Calculated results with some random noise added

Task: estimate the approximate HSE06 result for a Mg-vacancy complex (V(C)–Mg(C)) in diamond (carbon).
Answer: complex binding energy ((Mg(C)-V(C))[1-] formed from Mg(C)[1-] + V(C)[0], positive if bound) 8.38 eV

Task: estimate the approximate HSE06 result for C on Al's site next to C on O's site in α-Al2O3 (R-3c) (remark: a level of C_Al–C_O may be missing).
Answer: complex binding energy ((C(Al)-C(O))[0] formed from C(Al)[1+] + C(O)[1-], positive if bound) 3.95 eV

Task: estimate the approximate HSE06 result for a vacancy of O next to interstitial H in beta-Ga2O3 (C2/m).
Answer: complex binding energy (Fermi energy at mid-gap, positive if bound) -0.33 eV

Q: What does approximate HSE06 give for a complex of a H interstitial and F substituting for O (H(i)–F(O)) in zircon-type hafnium orthosilicate?
A: The complex binding energy (Fermi energy at mid-gap, positive if bound) is -0.48 eV.

Task: estimate the approximate HSE06 result for K on Sn's site next to a vacancy of O in alpha-SnO (P4/nmm).
Answer: complex binding energy ((K(Sn)-V(O))[1+] formed from K(Sn)[1-] + V(O)[2+], positive if bound) 0.36 eV

Q: What does approximate HSE06 give for a complex of O substituting for C and a C antisite on the Si site (O(C)–C(Si)) in 3C-silicon carbide (F-43m)?
A: The complex binding energy (Fermi energy at the conduction band edge, positive if bound) is 2.08 eV.

Task: estimate the approximate HSE06 result for S on Si's site next to S on Si's site in diamond cubic Si (Fd-3m).
Answer: complex binding energy ((S(Si)-S(Si))[0] formed from S(Si)[0] + S(Si)[0], positive if bound) 2.36 eV

Q: What does approximate HSE06 give for a complex of a H interstitial and Y substituting for La (H(i)–Y(La)) in hexagonal lanthana (P-3m1)?
A: The complex binding energy (neutral defects, positive if bound) is -0.5 eV.

Q: What does approximate HSE06 give for a complex of W substituting for In and N substituting for O (W(In)–N(O)) in bixbyite indium(III) oxide (Ia-3)?
A: The complex binding energy ((N(O)-W(In))[4+] formed from N(O)[1+] + W(In)[3+], positive if bound) is -0.26 eV.

Q: What does approximate HSE06 give for Si on Hf's site next to Ta on Hf's site in HfO2 (Pca21) (remark: some electrons of Si_Hf–Ta_Hf(-7) may be the host's own; Si_Hf–Ta_Hf(-7) may not be converged; some electrons of Ta_Hf(-5) may be the host's own; Ta_Hf(-5) may not be converged)?
A: The complex binding energy ((Si(Hf)-Ta(Hf))[7-] formed from Si(Hf)[2-] + Ta(Hf)[5-], positive if bound) is -0.88 eV.

Q: What does approximate HSE06 give for B on Si's site next to a vacancy of O in Si2N2O (Cmc21)?
A: The complex binding energy ((B(Si)-V(O))[1+] formed from B(Si)[1-] + V(O)[2+], positive if bound) is 3.88 eV.

Task: estimate the approximate HSE06 result for a complex of a missing Al atom and Be substituting for Al (V(Al)–Be(Al)) in 2H-aluminum nitride (remark: Be_Al–v_Al can rearrange into a lower defect; v_Al can rearrange into a lower defect).
Answer: complex binding energy (neutral defects, positive if bound) 0.47 eV

Q: What does approximate HSE06 give for a complex of a H interstitial and a missing In atom (H(i)–V(In)) in InGaZnO4 (IGZO) (P2/m) (an ordered alloy)?
A: The complex binding energy ((V(In)-H(i))[1-] formed from V(In)[2-] + H(i)[1+], positive if bound) is 2.65 eV.

Q: What does approximate HSE06 give for a complex of Sr substituting for Hf and Mg substituting for Hf (Sr(Hf)–Mg(Hf)) in HfZrO4 (HZO) (Pc) (an ordered alloy) (remark: the host may rearrange around Mg_Hf–Sr_Hf(+2); the host may rearrange around Mg_Hf(+1); a lower state of Mg_Hf(+1) may be missing; the host may rearrange around Sr_Hf(+1))?
A: The complex binding energy ((Mg(Hf)-Sr(Hf))[2+] formed from Mg(Hf)[1+] + Sr(Hf)[1+], positive if bound) is 1.02 eV.

Q: What does approximate HSE06 give for a complex of a missing N atom and Ca substituting for Ga (V(N)–Ca(Ga)) in wurtzite gallium(III) nitride?
A: The complex binding energy ((Ca(Ga)-V(N))[1+] formed from Ca(Ga)[0] + V(N)[1+], positive if bound) is 2.25 eV.

Q: What does approximate HSE06 give for a zinc–sulfur divacancy (V(Zn)–V(S)) in zinc-blende ZnS?
A: The complex binding energy ((V(S)-V(Zn))[0] formed from V(S)[2+] + V(Zn)[2-], positive if bound) is 2.5 eV.

Task: estimate the approximate HSE06 result for Ga on Si's site next to interstitial H in α-quartz SiO2 (P3221).
Answer: complex binding energy ((Ga(Si)-H(i))[0] formed from Ga(Si)[1-] + H(i)[1+], positive if bound) 1.92 eV

Task: estimate the approximate HSE06 result for N on O's site next to Zn on Cu's site in Cu2O (Pn-3m).
Answer: complex binding energy ((N(O)-Zn(Cu))[0] formed from N(O)[1-] + Zn(Cu)[1+], positive if bound) 1.12 eV

Task: estimate the approximate HSE06 result for a complex of Zn substituting for Sn and Al substituting for Sn (Zn(Sn)–Al(Sn)) in cassiterite (stannic oxide).
Answer: complex binding energy ((Al(Sn)-Zn(Sn))[2-] formed from Al(Sn)[1-] + Zn(Sn)[1-], positive if bound) 0.58 eV

Q: What does approximate HSE06 give for a complex of Ge substituting for Zr and Al substituting for Zr (Ge(Zr)–Al(Zr)) in baddeleyite (zirconium dioxide) (remark: the host may rearrange around Al_Zr–Ge_Zr(+2); the host may rearrange around Al_Zr(+1))?
A: The complex binding energy ((Al(Zr)-Ge(Zr))[2+] formed from Al(Zr)[1+] + Ge(Zr)[1+], positive if bound) is 0.35 eV.

Q: What does approximate HSE06 give for a complex of O substituting for As and a Ga antisite on the As site (O(As)–Ga(As)) in zinc-blende gallium(III) arsenide?
A: The complex binding energy ((Ga(As)-O(As))[1+] formed from Ga(As)[0] + O(As)[1+], positive if bound) is 0.38 eV.

Task: estimate the approximate HSE06 result for a complex of Si substituting for B and Mg substituting for B (Si(B)–Mg(B)) in c-boron nitride.
Answer: complex binding energy (Fermi energy at the valence band edge, positive if bound) 0.26 eV

Task: estimate the approximate HSE06 result for a complex of Ta substituting for W and Cl substituting for Se (Ta(W)–Cl(Se)) in 2H-tungsten diselenide.
Answer: complex binding energy (neutral defects, positive if bound) 1.61 eV

Q: What does approximate HSE06 give for Bi on Ge's site next to interstitial F in diamond-cubic Ge (Fd-3m)?
A: The complex binding energy (neutral defects, positive if bound) is 0.69 eV.